Estimates from a network trained on simulations for real and hypothetical materials.

TiIr₃ contact to Si(110), with Se segregation by ML-r²SCAN → specific interface energy γi -0.23 J/m2
ZrOTe (P213), Al on Zr's site by an ML model of the study of a defect (r²SCAN, against HSE06's band edges) (remark: further charges may be stable) → ΔHf of the defect at EF = E_VBM + Eg/2 in its most favorable growth limit 1.92 eV
Ni3(BO3)2 (Pnnm), Ni migration by the vacancy mechanism, charge: 2, path: the easiest by ML-HSE06 on a learned potential's paths → migration barrier 1.64 eV
Ca₇GeTi₂O₁₂ (#5) by ML-r²SCAN (remark: without LO-TO splitting) → ω_max(Γ) 670 cm⁻¹
Al₂CS (#21) by ML-HSEsol → εs 9.4
Sm₂Zr₂Cd₂RhF₂₂ (#14) by ML-r²SCAN → effective mass of electrons 26.9 mₑ
BiGaO₃–AgTaO₃ heterointerface, strained to SrTiO₃ (001) by an ML model of a dielectric-dependent hybrid + SOC (remark: this method failed a lab check) → conduction band step from BiGaO₃ to AgTaO₃ -0.11 eV
Al7Fe9MoO27 (P1), (-111) surface by ML-r²SCAN+U → ionization potential (IP) 6.59 eV
calcium gallate (CaGa₂O₄) (#57), (100) surface plane, from the bulk band edges by ML-r²SCAN → ionization potential (IP) 5.44 eV
amorphous Cu51N49 by ML-r²SCAN (remark: a learned potential made the glass) → ΔEf 0.39 eV/atom
BaPtSn (#62), (120) surface plane by an ML model of the study of adsorption in HSE06 (starting from r²SCAN's structures) → energy of sulfur adsorption with the Heyd–Scuseria–Ernzerhof (HSE06) functional -1.73 eV
ordered Zr₀.₅Ti₀.₅Sb₀.₅P₀.₅ (#187), (112̄2) surface plane by ML-r²SCAN → workfunction 3.92 eV
IrSi contact to N-terminated diamond(110) by ML-r²SCAN → specific interface energy γi 5.07 J/m2
Ti2Hf3N4 (P-3m1), neutral N vacancy, N-rich by ML-r²SCAN → defect formation enthalpy ΔHf 3.60 eV
Mg₇ScIn₂₄ (#221) by ML-PBEsol + SOC → bulk resistivity at room temperature 20.0 micro-ohm cm
BeGeAs₂ (#35), at a temperature of 300 K by ML-r²SCAN → κL (isotopically pure) 53 W/(m·K)